Machine-learning estimates (not simulated directly)

According to ML-DFT-r2SCAN, K2Co3Se4 [No. 72] has a valence-band hole effective mass of 2.8 m_0.
According to ML-r²SCAN+rVV10, RbK2BiBr6 [No. 146] has a valence-band hole effective mass of 13 m_0.